Approximate values: calculated results with some random noise added.

The approximate r2SCAN (VASP, relaxed) result for the energy of segregation from the bulk of substitutional B on Si site 11 (7 Ti and 2 Si neighbors) in the film of the amorphous Ti₀.₅₀Si₀.₅₀/Si contact (sample 8) is about -0.8 eV.
Evaluating the E_bind for V_Hf⁴⁻ + V_O¹⁺ ⇌ (V_Hf–V_O)³⁻ (energy released on pairing) for a vacancy of Hf next to a vacancy of O in monoclinic HfO2 (P21/c) (remark: v_Hf(-4) may not be converged) with approximate PBE0 gives about 1.98 eV.
At the approximate dielectric-dependent hybrid + SOC level, the conduction band lineup (La₀.₅Bi₀.₅ScO₃ measured from KTa₀.₇₅Nb₀.₂₅O₃) for KTa0.75Nb0.25O3/La0.5Bi0.5ScO3 on La0.5Bi0.5ScO3(001) (remark: this method failed a lab check: barrier for electrons) is 0.95 eV.
If approximate r2SCAN+rVV10 with HSE06 band edges is used for LaOCl on CdBr2 (remark: this method failed a lab check: barrier for holes), the resulting valence band lineup (CdBr₂ measured from LaOCl) is 0.25 eV.
Property: single-vacancy formation energy; system: diffusion of Ti-site Mo via Ti vacancies in Ti (P6₃/mmc, no. 194, hcp); approximate r2SCAN value: about 2.49 eV.
Here the valence band lineup (CdCN₂ measured from BaF₂) for cubic BaF₂ (110) covered by rhombohedral CdCN₂ (011̄2) is given by approximate r2SCAN+rVV10 with HSE06 band edges as 3.3 eV.
We report the approximate r2SCAN maximum saddle-point energy of jumps in which the solute moves for diffusion of Ga-site Ge via Ga vacancies in gallium arsenide GaAs (-2 charge state) as about 1.91 eV.
